Task: estimate the ML-r²SCAN result for monoclinic BrP$_{2}$ (P2$_{1}$/c).
Answer: spacing of the two lowest CBs 0.0 eV

Q: What does ML-r²SCAN give for ZnTaAsO6 (P312)?
A: The spacing of the two lowest CBs is 1.8 eV.

Task: estimate the ML-r2SCAN+rVV10 result for monoclinic N$_{2}$H$_{4}$O$_{6}$P$_{2}$Sn$_{2}$ (P2$_{1}$/c).
Answer: spacing of the two lowest CBs 0.0 eV

Q: What does ML-r2SCAN+rVV10 give for tetragonal HfPoSeO$_{6}$ (P4/mmm)?
A: The spacing of the two lowest CBs is 0.3 eV.